Machine-learning estimates, not calculations

We ran ML-hybrid DFT (HSE06) on S on N's site next to Zr on Si's site in beta-Si3N4 (P63/m) (remark: shallow levels aren't counted) and found that its (0/-) thermodynamic transition level above the valence band edge is 4.37 eV.
When F at an interstitial site paired with vanadium at an interstitial site in ferroelectric orthorhombic HfO₂ is calculated with ML-predicted hybrid DFT (HSE06) (remark: shallow levels aren't counted), the (3-/4-) thermodynamic transition level above the valence band edge is 5.79 eV.
We ran ML-hybrid DFT (HSE06) on Si on B's site next to interstitial Co in h-BN (P63/mmc) (remark: shallow levels aren't counted) and found that its (-/2-) thermodynamic transition level above the valence band edge is 5.49 eV.
We ran estimated hybrid DFT (HSE06) on the Nb-H pair (Nb_C–Hᵢ) in C (Fd3̄m) (remark: shallow levels aren't counted) and found that its (+/0) thermodynamic transition level above the valence band edge is 1.65 eV.